Estimates, from a fitted model

For each compound: ML-estimated average atomic volume [Å³]; ML-estimated highest optical mode frequency [cm⁻¹]; ML-estimated bulk modulus B [GPa]; ML-estimated ΔH_f [eV atom⁻¹]; ML-estimated melting temperature [K]
K₂TlNdS₃: 29, 267, 29.3, -1.56, 1200
AgZrLaS₄: 23, 359, 68, -1.70, 1500
Mo₉S₂: 15.3, 389, 232, -0.19, 1900
Pb₀.₉₄Sr₀.₀₆Hf₀.₄₃Ti₀.₅₇O₃: 13.4, 770, 94, -2.65, 1500
NaCsTe: 40, 154, 15.5, -1.19, 1000
CuH₃C₄O₈: 10.8, 3056, 19.1, -1.03, 520
trigonal Mn₃Ge₂S₆ [P-31c]: 20, 407, 43.6, -0.75, 1200
TlSm₂CsO₄: 18.9, 503, 74, -2.73, 1700